Machine-learning estimates, not calculations

Task: estimate the ML-predicted HSE06 result for Be at a site normally held by Al immediately neighbouring an empty Al lattice site in α-Al2O3 in R-3c.
Answer: binding energy with the Fermi level at the conduction band's bottom -1.15 eV

Q: What does ML-predicted HSE06 give for the F_C-Sn_Si complex in 4H-SiC in P63mc?
A: The binding energy (positive if they attract) (F_C(+3) + Sn_Si(0) → F_C–Sn_Si(+3)) is 0.47 eV.

Task: estimate the ML-estimated HSE06 result for the vanadium interstitial complexed with the Ga self-interstitial in GaN (gallium nitride).
Answer: binding energy (positive if they attract) (Ga_i(+1) + vanadium_i(+1) → Ga_i–vanadium_i(+2)) 0.85 eV

Task: estimate the ML-predicted HSE06 result for Mg on the Hf sublattice paired with P on the O sublattice at nearest-neighbour distance in HfO2 in Pca21.
Answer: binding energy (attraction positive) for Mg_Hf(-2) + P_O(+5) → Mg_Hf–P_O(+3) 3.67 eV

Task: estimate the estimated HSE06 result for the Re_Si-V_Si complex in α-quartz SiO2.
Answer: complex binding energy, Re_Si(+2) + v_Si(0) → Re_Si–v_Si(+2) 1.66 eV

Q: What does ML-estimated HSE06 give for a V_O vacancy beside tungsten at a zirconium site in HfZrO4 in Pc (an ordered alloy) (remark: shallow levels aren't counted)?
A: The location of ε(+4/+3) above the valence band edge is 2.91 eV.

Task: estimate the ML-estimated HSE06 result for a complex of Au in place of one Si atom and substitutional Au on the Si sublattice in diamond cubic Si (remark: shallow levels aren't counted).
Answer: thermodynamic charge transition level (+1/0) from the valence band 0.07 eV

Task: estimate the surrogate HSE06 result for the Fe_i defect and Ta on the Zr sublattice on neighbouring sites in monoclinic ZrO2.
Answer: binding energy (positive if they attract) (Ta_Zr(0) + Fe_i(-1) → Ta_Zr–Fe_i(-1)) 0.43 eV

Task: estimate the surrogate HSE06 result for As on the O site next to Mg substituting for Sr in tetragonal SrTiO3 (remark: shallow levels aren't counted).
Answer: transition level above valence band (+7/+5) 0.76 eV

Q: What does surrogate HSE06 give for a complex of one Mn atom in an interstitial position and the Y_Al substitutional defect at nearest-neighbour separation in wurtzite AlN (remark: shallow levels aren't counted)?
A: The energy of the +3/+2 transition above the valence band top is 0.71 eV.

Q: What does ML-estimated HSE06 give for a Sb_Al substitution next to Si on the Al site in rhombohedral LaAlO3?
A: The binding energy, neutral complex from neutral partners is 0.16 eV.

Q: What does estimated HSE06 give for K on Ga's site next to Mg on Ga's site in β-Ga2O3?
A: The binding energy for K_Ga(0) + Mg_Ga(0) → K_Ga–Mg_Ga(0) is 0.93 eV.

Q: What does ML-predicted HSE06 give for an extra F atom between lattice sites directly beside Ag occupying one Ge site in diamond-cubic Ge?
A: The association energy for Ag_Ge(0) + F_i(-1) → Ag_Ge–F_i(-1) is 0.58 eV.

Q: What does estimated r2SCAN give for substitutional La on the Ga sublattice diffusing with a Ga vacancy with charge -3 in GaP in F-43m (zinc-blende)?
A: The migration barrier is 2.49 eV.